# Values estimated by a neural network for known or invented materials (not first-principles results)

We ran ML-r2SCAN+rVV10 on orthorhombic Y2GeBi (Cmcm) and found that its predicted band gap with spin-orbit coupling is 0.00 eV.
We ran ML-DFT-r2SCAN on tetragonal La2Pd3Au4Sn (P-4m2) and found that its density is 11.8 g/cm³.
When trigonal CaSiIrO6 (P-31c) is calculated with ML-DFT-r2SCAN, the vibrational free energy (200 K) is 71.8 meV/atom.
We ran ML-DFT-r2SCAN on tetragonal Zr3Sc3Zn24As2 (P4/mmm) and found that its resistivity times mean free path is 22.9 ×10⁻¹⁶ Ω m².
When SrZnF5 (C2/c) is calculated with ML-DFT-r2SCAN, the mean phonon frequency is 223 cm-1.
When monoclinic Cu4SnP8S6N2Cl6 (P2_1/c) is calculated with ML-r2SCAN+rVV10 shifted to the HSE06 gap, the predicted onset above band gap is 0.109 eV.
When trigonal Ca6PtRu2O12Cl2 (P-3m1) (at T = 300 K) is calculated with ML-DFT-r2SCAN, the tunnelling percent of conductivity is 27.4.
We ran ML-DFT-r2SCAN on Ba2DyVWO9 (Cc) (at 300 K) and found that its frequency below which heat is carried (90%) is 233 cm-1.